Estimated by a model fitted to DFT

## SnO2, interstitial Ti atom with charge +2, rutile
ML-estimated r2SCAN results
migration barrier: 1.1 eV

## TiC, Fe_C–V_C pair, rock-salt
surrogate r2SCAN results
rate-limiting migration barrier: 4.52 eV